In contrast, Cs3Bi1.7Ce0.3Br9 has an ML-estimated thermal conductivity k of 0.15 W m⁻¹ K⁻¹.
Al2Mn3O12Sc3 has an ML-estimated volume per atom V₀ of 9.8 Å³ per atom at room temperature.